La5Si2Bi2 [Cmce] / ML-r²SCAN+rVV10 / predicted VBM–CBM gap: 0.0 eV
BaZrO3(100) contacted by TiSe(10-10), coincidence cell 2 / ML-r²SCAN+rVV10 with HSE06 band edges (remark: this method failed a lab check) / electron barrier height: 2.0 eV
(100)-oriented Nb2TeO8 surface [P21/c] / ML-DFT-r2SCAN / specific surface energy: 0.9 J/m2
Ga3ScN4 [Cm], N on Sc's site / ML-DFT-HSE06 (remark: further charges may be stable) / (+/0) CTL above the VBM: 1.9 eV
(110)-oriented V5AsO15 surface [P4/n] / ML-r²SCAN+rVV10 / ionization potential: 8.3 eV
K2Lu2B2TeO10 [P21/c], potassium diffusing interstitially, ion charge: 1, path: the easiest / ML-HSE06 on a learned potential's paths / migration barrier Em: 0.3 eV
ML SnS2 in contact with Pt(110) / ML-r²SCAN+rVV10 / unrelaxed W_sep: 2.2 J/m2
Co2SbTe [P-6m2] / ML-DFT-r2SCAN / bulk modulus B0: 105 GPa